Rough figures, taken from calculations and perturbed at random

monoclinic HfO2, Cu_i defect paired with a single Sr atom replacing Hf at nearest-neighbour distance
functional: approximate HSE06
remark: the host may rearrange around Sr_Hf–Cu_i(-3)
fixed-charge binding energy (q = -3): -0.06 eV

wurtzite GaN (P63mc), In on Ga's site next to a vacancy of N
functional: approximate HSE06
(+2/+1) level measured from the valence band maximum: 0.27 eV

beta-Ga2O3 (C2/m), Be_Ga substitution next to S substituting for O
functional: approximate HSE06
binding energy (positive if they attract) (Be_Ga(-1) + S_O(+2) → Be_Ga–S_O(+1)): 1.36 eV

diamond cubic Si (Fd-3m), complex of S on the Si sublattice and a single Se atom replacing Si at nearest-neighbour separation
functional: approximate HSE06
+2/+1 level relative to the VBM: 0.78 eV

4H-carborundum, defect pair of carbon-site fluorine and silicon-site vanadium
functional: approximate HSE
binding energy (positive if they attract) (F_C(+3) + vanadium_Si(0) → F_C–vanadium_Si(+3)): 0.66 eV

zinc-blende InP (F-43m), Sn occupying one In site immediately neighbouring Se substituting for P
functional: approximate HSE06
+1/0 thermodynamic level (from VBM): 0.77 eV

In2O3 (Ia-3), N migration by the interstitial mechanism, bixbyite, charge +3
functional: approximate HSE06
activation energy for migration (in all three dimensions): 0.88 eV

α-quartz SiO2 (P3221), F in place of one O atom paired with substitutional N on the O sublattice
functional: approximate HSE06
remark: F_O–N_O(0) has rearranged away from the named sites
ε(0/-2) measured down from the conduction band edge: 0.87 eV

α-Al2O3, C_Al-C_Al complex
functional: approximate HSE06
binding energy with the Fermi level at the valence band's top: 0.08 eV

monoclinic ZrO2, substitutional Ta on the Zr site directly beside substitutional Al on the Zr site
functional: approximate HSE06
binding energy for Al_Zr(-1) + Ta_Zr(0) → Al_Zr–Ta_Zr(-1): 0.27 eV

bixbyite Y2O3, Zr_Y-V_O pair
functional: approximate HSE06
remark: at or just beyond a band edge in HSE06
-2/-3 level, VBM-referenced: 5.82 eV

zinc-blende GaAs, Te on As's site next to a vacancy of As
functional: approximate HSE06
remark: Te_As–v_As can rearrange into a lower defect; v_As can rearrange into a lower defect
binding energy (positive if they attract) (Fermi level at the valence band's top): 0.36 eV

wurtzite AlN, substitutional S on the N sublattice paired with a Ti_Al substitution
functional: approximate HSE06
binding energy (attraction positive) for S_N(+1) + Ti_Al(+1) → S_N–Ti_Al(+2): -0.36 eV

InGaZnO4 (P2/m), N at an O site paired with a missing O atom, an ordered alloy
functional: approximate HSE06
remark: the host may rearrange around N_O–v_O(+7); N_O–v_O(+7) may not be converged; N_O(+5) may not be converged
pair binding energy for a Fermi level at the valence band's top: -1.88 eV

MgO (Fm-3m), migration of interstitial gold, rock-salt, charge -1
functional: approximate r2SCAN
rate-limiting migration barrier (in all three dimensions): 0.84 eV